Surrogate-model predictions

According to surrogate r2SCAN+rVV10, a HfIr$_{3}$(110)/CuS$_{2}$(100) stack has a work of separation of 3.2 J m⁻².

According to surrogate r2SCAN+rVV10, R-3m LaSb5O12(10-14) on Pnma ScAlO3(100) has a work of separation of 1.29 J m⁻².